Estimated by a model fitted to DFT

ScSe(100) deposited on BaNb₄O₆(001)
functional: estimated r2SCAN+rVV10
work of separation: 1.32 J/m²

ZrRh₃(100) deposited on ThTe(110)
functional: estimated r2SCAN+rVV10
work of separation: 3.83 J/m²

CuAlTe₂(001) deposited on Cu₂CdGeTe₄(001)
functional: estimated r2SCAN+rVV10
work of separation: 0.58 J/m²

CrB₄(001) deposited on rhombohedral LaAlO₃(0001)
functional: estimated r2SCAN+rVV10
remark: this method failed a lab check: work of separation
work of separation: 1.48 J/m²

La(111) on tugarinovite-type WO₂(100)
functional: estimated r2SCAN+rVV10
remark: this method has passed no lab check, and failed one on pairs that react
work of separation: 2.24 J/m²

Fm-3m LaBi(100) on I4/mcm V5Si3(100)
functional: estimated r2SCAN+rVV10
work of separation: 2.34 J/m²

R-3c GaF3(01-12) on Fdd2 Au2O3(110)
functional: estimated r2SCAN+rVV10
work of separation: 1.2 J/m²

TiSi₂(010) (Fddd) deposited on Ta₂AlC(0001)
functional: estimated r2SCAN+rVV10
work of separation: 4.43 J/m²

SrSn₂As₂(0001) deposited on CaAg(001)
functional: estimated r2SCAN+rVV10
work of separation: 1.15 J/m²

ZnF₂(100) deposited on InPS₄(100)
functional: estimated r2SCAN+rVV10
work of separation: 0.53 J/m²

Rh(100) deposited on Ta₃Al₂C(100)
functional: estimated r2SCAN+rVV10
work of separation: 5.6 J/m²

cubic GeTe(110) deposited on ScF₃(110)
functional: estimated r2SCAN+rVV10
work of separation: 0.43 J/m²

Mo₂C(111) deposited on TaAs(001)
functional: estimated r2SCAN+rVV10
work of separation: 5.07 J/m²

Ti₂GaC(0001) deposited on AlB2-type YSi₂(101̄1)
functional: estimated r2SCAN+rVV10
work of separation: 3.59 J/m²

P6222 NbGe2(10-11) on R-3m PtCoO2(0001)
functional: estimated r2SCAN+rVV10
work of separation: 5.08 J/m²

P63/m Nb3Se4(10-10) on P4132 Mo3Al2C(110)
functional: estimated r2SCAN+rVV10
work of separation: 2.32 J/m²

YMg(100) deposited on FeP₂(101)
functional: estimated r2SCAN+rVV10
remark: this method failed a lab check: work of separation
work of separation: 3.45 J/m²

CuZn(110) on ζ-Fe2N-type W₂C(101)
functional: estimated r2SCAN+rVV10
remark: this method has passed no lab check, and failed one on pairs that react
work of separation: 3.05 J/m²

Ni(001) on HfO₂(110) (polar orthorhombic hafnia type)
functional: estimated r2SCAN+rVV10
remark: this method failed a lab check: a work of adhesion's change between two substrates
work of separation: 2.22 J/m²

Gd₂BiO₂(101) deposited on Ca₂Si(001)
functional: estimated r2SCAN+rVV10
remark: this method failed a lab check: work of separation
work of separation: 1.16 J/m²

CoGa(110) deposited on PdTe₂(0001)
functional: estimated r2SCAN+rVV10
work of separation: 1.43 J/m²

TmIn₃(100) deposited on Nb₅N₆(101̄0)
functional: estimated r2SCAN+rVV10
work of separation: 2.98 J/m²

CdCN₂(011̄2) deposited on Sr₃GeO(100)
functional: estimated r2SCAN+rVV10
work of separation: 1.04 J/m²

Au(111) on CrB-type NbB(111)
functional: estimated r2SCAN+rVV10
remark: this method has passed no lab check, and failed one on pairs that react
work of separation: 2.87 J/m²

InTaO₄(110) deposited on YAlO₃(100)
functional: estimated r2SCAN+rVV10
work of separation: 1.6 J/m²

Tm(0001) deposited on NbAs(103)
functional: estimated r2SCAN+rVV10
work of separation: 3.16 J/m²

CoSn₂(110) deposited on Ta(111)
functional: estimated r2SCAN+rVV10
work of separation: 3.97 J/m²

MgAg(100) deposited on HfGe₂(010)
functional: estimated r2SCAN+rVV10
work of separation: 2.02 J/m²

ErSb(100) deposited on MgRh₂O₄(100)
functional: estimated r2SCAN+rVV10
remark: this method failed a lab check: work of separation
work of separation: 3.43 J/m²

P42/mnm SnO2(101) on Fm-3m Ba2MgWO6(111)
functional: estimated r2SCAN+rVV10
work of separation: 1.48 J/m²

RhTe(101̄0) deposited on AuSn(101̄1)
functional: estimated r2SCAN+rVV10
work of separation: 1.19 J/m²

Lu(0001) deposited on Sr₂PdO₃(001)
functional: estimated r2SCAN+rVV10
remark: this method failed a lab check: work of separation
work of separation: 1.99 J/m²